| crystal | method | remark | formation energy [eV/atom] |
|---|---|---|---|
| Ca69Mo25Mg6 metallic glass | ML-r2SCAN | a learned potential made the glass | 0.2 |
| amorphous Ga43Zr29In28 oxide | ML-r2SCAN+rVV10 | a learned potential made the glass | -2.5 |
| a-TiO2-SiO2-ZrO2 (42 mol% SiO2 and 12 mol% ZrO2, balance TiO2) | ML-r2SCAN+rVV10 | a learned potential made the glass | -3.2 |
| a-ZrO2-P2O5-In2O3 (22.7 mol% P2O5 and 7.1 mol% In2O3, balance ZrO2) | ML-r2SCAN+rVV10 | a learned potential made the glass | -3.1 |